Estimated by a model fitted to DFT

crystal	case	theory	association energy for (Cl_Te-Li_Zn)²⁻ formed from Cl_Te¹⁻ + Li_Zn¹⁻ (> 0 is attractive) [eV]
zinc-blende TeZn	Li-on-Zn substitution complexed with a Cl-on-Te substitution	surrogate HSE	0.2